crystal, functional, remark, ideal work of separation [J m-2]
"monoclinic bismuth dioxide (111) grown on cubic silicon(100), lattice match 2", ML-r2SCAN+rVV10, this method failed a lab check, 4.26
"cubic LaNi₂(100) grown on face-centered cubic rhodium(111), lattice match 2", ML-r2SCAN+rVV10, this method failed a lab check, 3.77
tetragonal Ir₃Si(101) grown on orthorhombic zinc orthostannate (001) [spinel (100)], ML-r2SCAN+rVV10, this method failed a lab check, 1.98
tetragonal diplatinum silicide (101) grown on cubic SnF₃(100), ML-r2SCAN+rVV10, this method failed a lab check, 0.45